About these data: all values are estimated by a machine-learned model of the named method and are neither calculated nor measured. Some random noise has been added.

What does ML-r²SCAN give for the bulk-to-interface transfer energy (dopant energy at the best interface site minus that in the semiconductor) of one Nb atom in an interstitial position where lutetium meets silicon(111) (remark: an idealized interface)? about -3.0 eV.
In ML-r²SCAN, the interfacial segregation energy (energy at the preferred interface site, taking the semiconductor interior as zero) associated with one Pd atom in an interstitial position placed at the a-Ta₀.₉Nb₀.₁O₂.₅-on-silicon(001) interface (remark: an idealized interface; a learned potential made the glass) is -0.58 eV.
We report the ML-r²SCAN bulk-to-interface segregation energy for an extra H atom between lattice sites sitting between the Y₂In film and the silicon(111) surface (remark: an idealized interface) as -1.25 eV.
We report the ML-r²SCAN work of separation (relaxed separated slabs minus the joined interface, per unit area, with the impurity on its preferred side) for the gold(001)-on-rock salt-structured sodium fluoride (001) interface carrying H impurities at 1.4e15 cm⁻² (remark: not checked against measurements) as 0.0 J/m^2.
What does ML-r²SCAN give for the energy of segregation (dopant at the optimal interface site minus dopant in the semiconductor) of In on a host lattice site at the buried interface of purple plague-covered silicon(001) (remark: an idealized interface)? about -1.9 eV.
The ML-r²SCAN result for the segregation energy (negative when the best interface site is more stable than a site inside the semiconductor) of the PtIn₂/silicon(001) interface with the Cu interstitial (remark: an idealized interface) is about -1.2 eV.
ML-r²SCAN predicts the bulk-to-interface segregation energy for the a-Al₀.₉Mg₀.₁O₁.₄₅/SiGe(001) heterointerface hosting the Mg-on-Si substitution (remark: an idealized interface; a learned potential made the glass) to be -1.2 eV.
